Estimates, from a fitted model

For each compound: ML-estimated direct gap [electron volts]; ML-estimated volume per atom [Å³]; ML-estimated bulk modulus K [GPa]
Fe2AsO6 2.28, 10.88, 144
Rb3Na6Ba2Ag3Se8 2.81, 29.1, 26.4
Tm2MnSeS3 2.34, 24.1, 70
LaMoN3 1.91, 12.87, 161
Tl2Se3 1.13, 28.1, 22.2
As3Ge3Ir 1.11, 19.22, 112
W0.15Mo0.85Te2 0.90, 25.0, 37.5
CuSbTe2O8 2.65, 13.20, 67
Sr2Tl2ZrS5 2.15, 26.2, 41.0
CsHgN 1.22, 28.3, 24.3
BaSr6Cr4O19 3.15, 14.85, 65
SnIn6Te10 [P3221, #154] 1.16, 35.2, 23.9
SrSmCuSe3 [Pnma, #62] 2.14, 24.9, 51
Fe1.66V0.34S3 0.82, 16.39, 75
Zr0.9Ti0.1S3 2.00, 20.4, 45.2
Eu3Ag2Si2Se8 2.14, 25.6, 42.1
Fe0.82V1.18O3 1.36, 10.56, 153
SrCd5S6 2.85, 24.8, 57
RuWO4 [P63/mmc] 0.71, 10.89, 231
Rb2I2Pt 2.00, 39.8, 16.6
Ge0.9Sn0.1S [Pnma, #62] 1.53, 21.4, 34.7
CuHg2W2O8 2.00, 13.82, 78
AgSe 0.92, 22.7, 40.8
ZrW3O11 4.47, 17.14, 85
N0.94B0.06 7.09, 15.77, 6.0
Eu3NdRhS6 1.15, 22.4, 70
CuF 2.22, 13.38, 62
SSi2 1.55, 20.4, 39.0
KGdSiS4 [P21/m, #11] 3.47, 24.6, 30.0
Bi4TiS4 0.54, 25.7, 45.3
LiBaS4As 2.91, 24.8, 28.5
YAgO2 4.41, 16.37, 116